Properties predicted by machine learning for possibly hypothetical materials (not simulated directly)

ML-r²SCAN+U run on zinc vanadium oxide (Zn3VO5) [P63/mmc, #194] finished: formation energy from the elements = -1.79 eV/atom
ML-DFT-r2SCAN run on Hf2Ti3BAs4(3 0 1) surface [C2/m, #12] finished: work function Φ = 4.18 eV
ML-DFT-r2SCAN run on Sc2SiTe [Cmcm, #63] finished: estimated band gap = 0.00 eV
ML-r²SCAN+rVV10 run on barium mercury tin selenide (Ba2HgSnSe4) [Pmn21, #31] finished: CBM effective mass = 0.48 m_0
ML-DFT-r2SCAN run on ScBaAl5 intermetallic [P4/mmm, #123], (1 1 2)-oriented surface finished: specific surface energy = 0.74 J/m^2
ML-DFT-r2SCAN run on Dy4CuRu intermetallic [F-43m, #216] finished: modulus of elasticity in shear = 26.2 GPa
ML-r²SCAN, quasi-harmonic to first order run on Tl3CrCu3O6 [P21/m] finished: r²SCAN orientation-averaged coefficient of linear thermal expansion at 300 K = 16.1 ppm/°C
ML-r²SCAN+rVV10 with HSE06 band edges run on Pd(001)/ThO2(111) finished: n-type SBH = 3.06 eV
ML-DFT-r2SCAN run on NiPt3 [Pnma] finished: formation energy from the elements = -0.05 eV/atom
ML-DFT-r2SCAN run on Ba3SrMg2Zn intermetallic [P4/nmm, #129] finished: formation energy from the elements = -0.07 eV/atom
ML-DFT-r2SCAN run on CsBe2(BO3)F2 [R-3c, #167], for T = 300 K finished: κL (isotopically pure) = 3.3 W/m-K
ML-r²SCAN with HSE06's shift run on non-crystalline 42.2HfO2–20.5Nb2O5–37.3WO3 (mol%) (remark: a learned potential made the glass; this method failed a lab check) finished: estimated Tauc-plot optical bandgap = 4.15 eV
ML-HSE06+SOC run on junction between GaAs0.3125Sb0.6875 and In0.6875Al0.3125P on a (001) InP substrate (remark: this method failed a lab check) finished: conduction band offset Ec(In0.6875Al0.3125P) − Ec(GaAs0.3125Sb0.6875) = 0.14 eV
ML-r²SCAN on a learned potential's paths run on platinum oxide (Pt3O) [R-3c, #167], O diffusion via vacancies, path: the easiest finished: activation barrier for hopping = 1.63 eV
ML-r²SCAN+rVV10 with HSE06 band edges run on CdIn2GeAs4 [I-42m], P on Ge's site (remark: further charges may be stable) finished: (+/0) level relative to the valence band maximum = 0.47 eV
ML-DFT-r2SCAN run on Co5Bi4 intermetallic [P63/mcm, #193], (0001)-oriented surface finished: work function Φ = 4.01 eV